ML-HSE06 gives a Mg_Al center in zinc-blende AlSb (remark: further charges may be stable) a transition level above valence band (0/-1) of 0.05 eV.

ML-HSE06 gives Ba6P3N (R-3, No. 148) an electronic permittivity of 6.22.

ML-r2SCAN+rVV10 predicts that Mo(110)/ML InSe has a unrelaxed work of separation of 4.13 J/m².

ML-r²SCAN gives GaMgGeSb3 (P4/nmm, No. 129) a resistivity at 300 K of 42.3 μΩ cm.

ML-HSE06 predicts that Cr on Ga's site in Ca3Ga2P4 (C2/c) (remark: further charges may be stable) has a transition level above valence band (0/-1) of 0.49 eV.

ML-r²SCAN gives an amorphous SiO2/HfO2 stack with an oxide layer whose cations are 75% germanium and 25% boron (remark: a learned potential made the glass; this method failed a lab check; the HfO2 is largely crystalline) a threshold shift of -0.106 V.

ML-DD-r2SCANH with spin-orbit coupling gives Li4Hf2TaGaO10 (I-42m) an estimated band gap of 6.05 eV.

ML-r2SCAN+rVV10 with HSE06 band edges predicts that TmAu(100) on BaO2(001) (remark: this method failed a lab check; 4f levels left out) has an electron barrier of 1.15 eV.

ML-r2SCAN+rVV10 with HSE06 band edges gives Ta2Ni(211) on monoclinic HfO2(10-1) (remark: this method failed a lab check) an electron barrier of 1.47 eV.

ML-r2SCAN with HSE06 band edges gives PdCoO2 on ZnTe(001) (remark: this method failed a lab check) an electron barrier of 1.69 eV.

ML-r²SCAN gives TaTiO3F3 (R3, No. 146) a hole mass of 2.99 m_e.

ML-HSE06 gives Ag3Sc3Sr8Se10S4 (P2_1/m, No. 11) an estimated band gap of 1.82 eV.